Surrogate-model predictions

According to estimated r2SCAN+rVV10, Pt₃Te₄(0001)/Cu₃Al(021) has a work of separation of 1.2 J/m^2. According to estimated r2SCAN+rVV10, YH₂(110)/fcc Co(111) has a work of separation of 2.1 J/m^2.